Estimates for ideal, clean interfaces

| Formula | Theory | Ideal work of separation [J/m²] |
|---|---|---|
| Fd-3m TiW(100) [bcc (100)] on P63/mmc Nb4AlC3(0001) | ML-predicted r²SCAN+rVV10 | 4.03 |
| YMg(110) (Pm-3m) on top of FeRh(100) (Pm-3m) | ML-predicted r²SCAN+rVV10 | 3.41 |
| P63mc CdSe(10-10) on Pmn21 Te2SO7(010) | ML-predicted r²SCAN+rVV10 | 0.16 |
| Ca3VN3(010) (Cmcm) on top of Fe2O3(0001) (R-3c) | ML-predicted r²SCAN+rVV10 | 2.79 |